ML estimates for materials that may not exist (not first-principles results)

LiCa2Si3O8(OH) (P-1), interstitial Si / ML-r2SCAN with HSE06 band edges (remark: further charges may be stable) / (0/-) acceptor level above the valence band: 5.12 eV
Al7Cd3B12 (P-6m2), (10-13) face / ML-r²SCAN / surface energy: 1.21 J/m^2